Estimates for ideal, clean interfaces

Q: What does ML-predicted r2SCAN+rVV10 give for the SnSe₂(0001)/BAs(111)A interface?
A: The ideal work of separation (W_sep) is 1.1 J/m2.

Q: What does ML-predicted r2SCAN+rVV10 give for Fm-3m Cu(100) on P-3m1 PtS2(0001) (remark: this method failed a lab check: work of separation)?
A: The ideal work of separation (W_sep) is 1.5 J/m2.

Task: estimate the ML-predicted r2SCAN+rVV10 result for I4/mmm TiAl3(101) on Pm-3m FeRh(110).
Answer: ideal work of separation (W_sep) 3.7 J/m2

Q: What does ML-predicted r2SCAN+rVV10 give for the SrPd₅(0001)/PrH₂(110) interface?
A: The ideal work of separation (W_sep) is 2.9 J/m2.

Q: What does ML-predicted r2SCAN+rVV10 give for the AgCd₂GaS₄(100)/hexagonal CdSe(10-10) interface?
A: The ideal work of separation (W_sep) is 0.5 J/m2.

Q: What does ML-predicted r2SCAN+rVV10 give for the VRh₃(100)/SrBi₂Ta₂O₉(100) interface (remark: this method failed a lab check: work of separation)?
A: The ideal work of separation (W_sep) is 3.3 J/m2.

Task: estimate the ML-predicted r2SCAN+rVV10 result for the ScB₁₂(100)/LaRh₂(100) interface.
Answer: ideal work of separation (W_sep) 3.6 J/m2

Task: estimate the ML-predicted r2SCAN+rVV10 result for the Pd₇Se₂(001)/ZrTe(10-10) interface.
Answer: ideal work of separation (W_sep) 1.4 J/m2